Si2ON2 in Cmc21, P on Si's site by an ML model of the study of a defect (r2SCAN, against HSE06's band edges) (remark: further charges may be stable) => defect's formation energy in mid-gap, under the growth that favours it 1.4 eV
CrCu2O4Sc in P-3m1, missing Cu atom (V_Cu), defect formation energy minimized over growth conditions by ML-r2SCAN with HSE06 band edges (remark: further charges may be stable) => formation energy with Fermi level in mid gap 0.4 eV
AgAsS3 in C2/m, substitutional N on the As site (N_As) by an ML model of the study of a defect (r2SCAN+rVV10, against HSE06's band edges) (remark: further charges may be stable) => defect's formation energy in mid-gap, under the growth that favours it 2.3 eV
Mn2Se4Tl2V in C2/m, Mn antisite on the vanadium site (Mn_V), defect formation energy minimized over growth conditions by ML-r2SCAN+rVV10 with HSE06 band edges (remark: further charges may be stable) => formation energy with Fermi level in mid gap 0.1 eV
AgNa2PS4 in I-4, P antisite on the S site (P_S), defect formation energy minimized over growth conditions by ML-r2SCAN+rVV10 with HSE06 band edges (remark: further charges may be stable) => formation energy with Fermi level in mid gap 2.5 eV
ordered Ga1.75In0.25O3 in P-1, interstitial Mg (Mg_i) by an ML model of the study of a defect (r2SCAN, against HSE06's band edges) (remark: further charges may be stable) => defect's formation energy in mid-gap, under the growth that favours it 0.6 eV
CaGeF6 in R-3, Al on Ge's site, in the growth that favours it most by ML-r2SCAN with HSE06 band edges (remark: further charges may be stable) => formation energy with Fermi level in mid gap -0.3 eV
GaAs in P63mc, Al on Ga's site, in the growth that favours it most by ML-r2SCAN with HSE06 band edges (remark: further charges may be stable) => formation energy with Fermi level in mid gap 0.0 eV